None of the values below was calculated or measured; each is a machine-learned estimate of what the named method would yield. Some random noise has been added.

What does ML-HSE06 give for the complex binding energy (positive means attraction) for neutral pair from neutral constituents of a chromium interstitial defect adjacent to a substitutional nickel impurity at the germanium site in zinc-blende SiGe (F-43m, #216, ordered arrangement of the alloy atoms)? about 2.1 eV.
When a complex of Ta at a substitutional site and the Fe interstitial in Ge is treated with ML-HSE06, the binding energy of the complex for neutral pair from neutral constituents (positive means attraction) is 2.1 eV.
ML-HSE06 puts the capture energy (drop in energy on adding one neutral interstitial to the neutral cluster) for an extra aluminum atom between lattice sites attached to a monovacancy with two Mg substituted in its first shell in diamond-cubic germanium at 2.9 eV.
Q: What is the ML-HSE06 pairing energy (energy released on pairing) for neutral pair from neutral constituents for an Ag–W defect pair (Ag_{Ge}–W_{Si}) in zincblende Si0.5Ge0.5 (F-43m, cubic, ordered mixed crystal)? A: 1.1 eV.
Density functional theory with ML-HSE06 puts the trap binding energy (last interstitial only, all species neutral, positive if trapped) for one hydrogen atom in an interstitial position trapped by a monovacancy with four In substituted in its first shell in diamond-cubic Ge at 0.8 eV.
Property: association energy for neutral pair from neutral constituents (> 0 is attractive); system: a bromine substitutional neighboring gold at an interstitial site (Br_Si–Au_i) in Si; ML-HSE06 value: 1.99 eV.
Within ML-HSE06, the complex binding energy for neutral pair from neutral constituents (positive if bound) for Cd on Ge's site next to interstitial S in diamond-cubic Ge (Fd-3m) comes to about 1.09 eV.
Here the binding energy (positive if they attract) (between neutral defects) for the (W_{i}–Pt_{Si}) defect complex in zinc-blende SiGe (an ordered alloy) is given by ML-HSE06 as 2.1 eV.
The capture energy (drop in energy on adding one neutral interstitial to the neutral cluster) obtained with ML-HSE06 for the complex formed when an interstitial ruthenium atom joins a single As2V defect in diamond cubic elemental silicon is 3.1 eV.
ML-HSE06 | Sr<sub>Si</sub>-Zr<sub>i</sub> in zinc blende SiGe (F-43m, an ordered alloy) | pair binding energy for neutral defects (positive = bound) | about 2.6 eV
System: a defect pair of interstitial Mn and interstitial W in diamond-cubic Ge (Fd-3m); functional: ML-HSE06; pairing energy for neutral pair from neutral constituents (energy cost of separating the pair): 1.90 eV.
Applied to a defect pair of a substitutional Co atom and a substitutional Sc atom (Co(Si)–Sc(Si)) in silicon-I, ML-HSE06 gives the binding energy (energy cost of separating the pair) for neutral pair from neutral constituents as about 1.9 eV.
The ML-HSE06 functional places the binding energy Eb (> 0 is attractive) for neutral pair from neutral constituents for the Mn–Cu complex (Mn_{Ge}–Cu_{i}) in diamond-cubic Ge at 1.23 eV.
Checked the ML-HSE06 complex binding energy for neutral pair from neutral constituents (isolated defects minus complex) for a complex of a Sb substitutional on Ge and a Sc substitutional on Ge (SbGe–ScGe) in zinc-blende SiGe (ordered alloy structure) and got about 1.32 eV.
The short answer is that the ML-HSE06 pair binding energy (positive means attraction) for neutral pair from neutral constituents for Na on Si's site next to interstitial Cr in zinc-blende SiGe (F-43m, an ordered alloy) is 2.4 eV.
Evaluating the interstitial binding energy (relative to the existing neutral cluster and a distant neutral interstitial, positive if bound) for the complex formed when cobalt at an interstitial site joins the vacancy-centred N2V cluster in Ge with ML-HSE06 gives 1.8 eV.
For a pair made of Na substituting for Ge and the vanadium interstitial in zinc-blende Si0.5Ge0.5 (modeled as an ordered alloy), the binding energy (positive if they attract) (between neutral defects) expected from ML-HSE06 is 2.6 eV.
The ML-HSE06 complex binding energy for neutral defects (isolated defects minus complex) for a pair made of interstitial Ti and interstitial Nb in Ge is 1.98 eV.
